# Surrogate-model predictions for possibly hypothetical materials (not simulated directly)

With an ML model of the study of a defect (r²SCAN, against HSE06's band edges), we obtain for interstitial Ga in MgZnGe2P4 (I-4) (remark: further charges may be stable) a ΔH_f of the defect at E_F = E_VBM + E_g/2 in its most favorable growth limit of 3.18 eV.

Calculations on interstitial palladium (Pdᵢ) diffusion in cubic PdSi (palladium monosilicide) (No. 198) (path: the easiest) with ML-r²SCAN on a learned potential's paths yield an E_m of 0.43 eV.

Calculations on Mn migration by the vacancy mechanism in NaMn2Ge2 (I4/mmm) (path: the easiest) with ML-r²SCAN on a learned potential's paths yield an E_m of 0.99 eV.

Calculations on a KTaO₃/SrₓPb₁₋ₓHfO₃ (x = 0.5) heterostructure, (001) orientation, at the in-plane lattice constant of LaAl₀.₅Y₀.₅O₃ with an ML model of a dielectric-dependent hybrid + SOC (remark: this method failed a lab check) yield a valence band offset E_v(KTaO₃) − E_v(Sr₀.₅Pb₀.₅HfO₃) of -0.96 eV.

Calculations on Ge₄As₂Te₇ (0001) (R3̄m) with a Zr₃O (0001) (R3̄c) overlayer with ML-r²SCAN+rVV10 with HSE06 band edges (remark: this method failed a lab check) yield an n-type barrier height of -0.02 eV.

Calculations on tetragonal VMgAs₄ (No. 124) with ML-r2SCAN yield a ħω_p of 2.55 eV.

Calculations on the (111) surface of Mg8Sn4Bi (Pm-3m) with ML-r2SCAN yield a surface energy γ of 0.42 J m⁻².

With ML-PBEsol, we obtain for hexagonal ZrNi₆Ge₈Os₃ (No. 176) an electrical resistivity at 300 K of 72 uOhm cm.

With ML-r2SCAN, we obtain for tetragonal AgIn₃P₂Te₂ (No. 115) (remark: without LO-TO splitting) a highest optical phonon frequency at Γ of 306 cm⁻¹.

With ML-r²SCAN+U, we obtain for the Ba–Ni antisite pair in monoclinic Ba₂NiO₃ (No. 15) (charge: 0) a total energy change on exchanging the positions of two nearby atoms of 3.91 eV.

Calculations on monoclinic NiSe₄ (No. 12) with ML-r²SCAN+rVV10 yield a ΔE_f of -0.08 eV/atom.

Calculations on Sr5V4O15 (P4/n) with ML-HSE06 (remark: without LO-TO splitting) yield a highest optical phonon frequency at Γ of 967 cm⁻¹.

Calculations on amorphous Nb₂O₅-ZrO₂-SiO₂ (molar ratio 28.2:46.2:25.6) with ML-r²SCAN+rVV10 (remark: a learned potential made the glass) yield an elastic modulus (E) of 86 GPa.

Calculations on tetragonal SrRh₄Ge₆ (No. 121) with ML-r2SCAN yield a predicted E_g of 0.00 eV.

Calculations on Zn(0001) on Sn-ended CaSnO3(010) (orthorhombic perovskite structure) with ML-r²SCAN+rVV10 (remark: this method failed a lab check) yield a work of interfacial separation per unit area of 1.08 J m⁻².

Calculations on trigonal La₈Ru₃PtS₂₀ (No. 164) with ML-r2SCAN yield a ΔE_f of -1.69 eV/atom.